Crystal	Symmetry	Theory	Result
rhombohedral In2W2N3	#160	ML-DFT (r2SCAN)	vibrational Helmholtz free energy at 200 K 41.2 meV per atom
tetragonal Y3ZrNb6Ge8	#139	ML-DFT (r2SCAN)	imaginary dielectric function ε2 (interband only) at 2 eV 19.5
orthorhombic Ba2MgP2	#72	ML-r2SCAN and r2SCAN+rVV10	highest polar longitudinal optical phonon frequency 338 1/cm
cubic Sm26Zr39Ti10	#227	ML-DFT (r2SCAN)	absorptive part ε2 of the interband dielectric function averaged from 800 to 2500 nm 52.4
hexagonal Y2Zn6Sn3	#189	ML-DFT (r2SCAN)	lowest bare plasma energy over all polarisations 2.14 eV
tetragonal TlInBrF	#99	ML-r2SCAN+rVV10 shifted to the HSE06 gap	double refraction at long wavelengths 0.195
Pnnm FeP2(001) on P21/c LaTaO4(001)	-	ML-r2SCAN+rVV10	interfacial dipole energy 1.65 eV
monoclinic MnFeAu6	#5	ML-DFT (r2SCAN)	elastic stiffness C12 128 GPa
tetragonal Cs7O2Br3	#139	ML-r2SCAN+rVV10 shifted to the HSE06 gap	estimated energy difference ΔE (absorption onset minus band gap) 0.651 eV
monoclinic RbAuSe3	#15	ML-hybrid DFT (HSE06)	estimated minimum vertical band gap in the presence of SOC 1.94 eV
LiMgCr2O8	C2/m	ML-DFT (r2SCAN)	magnetic ordering temperature in the mean-field approximation 96 K
orthorhombic Al5As3Se3	#25	ML-r2SCAN+rVV10 and r2SCAN	largest shear piezoelectric modulus d 4.9 pC/N